Estimated by a model fitted to DFT

Fe in place of one Al atom next to a vacant As site in zinc-blende AlAs was studied in ML-HSE06, where its binding energy (attraction positive) for Fe_Al(-1) + v_As(-1) → Fe_Al–v_As(-2) equals 0.61 eV. Within ML-estimated HSE06, a nearest-neighbor pair of silicon at a germanium site and palladium in place of one germanium atom in Ge-I is found to have a pair binding energy for a Fermi level at mid-gap of 0.07 eV. As occupying one O site with a vacancy on the O sublattice as its nearest neighbour in bixbyite Y2O3 was studied in estimated HSE06, where its binding energy associated with As_O(0) + v_O(+2) → As_O–v_O(+2) equals 1.06 eV. A vacancy left by a missing Zr atom with the Mo-on-Zr substitution as its nearest neighbour in monoclinic ZrO2 was studied in estimated HSE06, where its binding energy (positive if they attract) (Fermi level at the host's own trapped hole's level) equals 0.14 eV. Within estimated HSE06, a nearest-neighbor pair of a nickel interstitial and a molybdenum atom occupying an aluminum site in θ-Al2O3 in C2/m is found to have a binding energy for all-neutral constituents of 0.79 eV. S in place of one O atom beside substitutional P on the O sublattice in α-SnO was studied in surrogate HSE06, where its binding energy for E_F pinned at the conduction band's bottom equals 0.04 eV. Within ML-estimated HSE06, a complex of a P atom occupying an O site and a F interstitial in bixbyite In2O3 is found to have a binding energy (positive if they attract) (Fermi level at the conduction band's bottom) of -0.11 eV. The nearest-neighbour pair of a single Na interstitial and the Ag_C substitutional defect in diamond (C) was studied in ML-HSE06, where its pair binding energy at total charge -1 equals 3.81 eV. The B_Hf substitutional defect immediately neighbouring In occupying one Hf site in monoclinic HfO2 was studied in estimated HSE06, where its binding energy (attraction positive) for B_Hf(-2) + In_Hf(-1) → B_Hf–In_Hf(-3) equals -0.12 eV. The Hf_In-Ti_In pair in InGaZnO4 in P2/m (an ordered alloy) was studied in surrogate HSE06, where its binding energy (positive if they attract) (Fermi level at mid-gap) equals -0.12 eV. Within estimated HSE06, Si on Al's site next to interstitial Li in rhombohedral LaAlO3 in R-3c is found to have a charge-conserving binding energy for Si_Al(+1) + Li_i(+1) → Si_Al–Li_i(+2) of -0.02 eV. One Nb atom in place of a host C atom directly beside F on the C sublattice in 4H-SiC was studied in ML-HSE06, where its reaction energy gain for F_C(+1) + Nb_C(+1) → F_C–Nb_C(+2) equals 0.97 eV. Within ML-predicted HSE06, the 1NN complex of the Na_Ga substitutional defect with a single Lu atom replacing Ga in wurtzite GaN in P63mc is found to have a binding energy of the neutral pair of 0.15 eV. Within ML-predicted HSE06, interstitial Na with Ag at a site normally held by B as its nearest neighbour in cubic BAs in F-43m is found to have a binding energy (positive if they attract) (between neutral defects) of 2.16 eV. Within estimated HSE06, the As_O-Si_La pair in hexagonal La2O3 is found to have a binding energy (positive if they attract) (As_O(-1) + Si_La(-1) → As_O–Si_La(-2)) of 1.17 eV. Within ML-predicted HSE06, the Al_Si-Na_i complex in silicon is found to have a binding energy for E_F pinned at the valence band's top of 0.57 eV.